# Learned estimates of DFT results for materials that may not exist (not calculations)

With ML-r2SCAN+rVV10 shifted to the HSE06 gap, we obtain for BaSrAsBr in R3m an α at 589 nm (direct transitions only) of 4 per μm. Calculations on Ti8W17Al7 in Fm-3m with ML-r2SCAN meta-GGA yield a spectral reflectance R(λ) at 550 nm of 54 %. With ML-r2SCAN+rVV10 and r2SCAN, we obtain for CdInSbTe in Pmm2 a polaron mass for holes of 0.24 m_0. With ML-r2SCAN+rVV10, we obtain for LuTaO₄ in C2/c, monoclinic an elastic modulus of 214 GPa. Calculations on Tl₂As₈BrClO₁₂ in P6/mmm, hexagonal with ML-r2SCAN+rVV10 yield a density of states effective mass of holes of 3.3 m_0. Calculations on Y₂ScZr₃C₆ in C2/m, monoclinic with ML-r2SCAN meta-GGA yield a second-order elastic constant C66 of 116 GPa. With ML-r2SCAN meta-GGA, we obtain for Y₆Mg₃Zn₄Ru₃Au₂ in Cmmm, orthorhombic an ε″ (interband, 3 eV) of 11. With ML-r2SCAN shifted to the HSE06 gap, we obtain for Cs₂TlAgF₆ in P3̄m1, trigonal a refractive index nc at 589 nm of 1.6.